Provenance: each value below was estimated by a machine-learned model emulating the named method, and none was calculated or measured. Some random noise has been added.

The ML-estimated r2SCAN number for the work of adhesion (energy per area to part the interface into relaxed surfaces, leaving the impurity where the energy is lower) of Li(110) in contact with ZrN(001) (rock salt structure) across an interface containing Cl at a dose of 8.6e14 cm^-2 (remark: not checked against measurements) is 0.8 J m⁻².
The ML-estimated r2SCAN result for the relaxed work of separation of the In(101)/Nb-terminated NbB₂(0001) (aluminium diboride structure) interface with H at an areal density of 5.3 nm^-2 (remark: not checked against measurements) is 1.8 J m⁻².
Checked the ML-estimated r2SCAN relaxed adhesion energy (work per area to split the interface, minimized over which surface keeps the impurity) for an interface holding 0.43 ML of B between Tl(0001) and Zr-terminated Zr₂SnC(0001) (211 MAX structure) (remark: not checked against measurements) and got 1.8 J m⁻².
The ML-estimated r2SCAN+rVV10 functional places the relaxed separation energy per unit area for Zn(0001) deposited over an amount of O equivalent to 0.17 ML on HfSi(111) (FeB structure) (remark: this method has passed no lab check, and failed one on pairs that react) at 1.3 J m⁻².
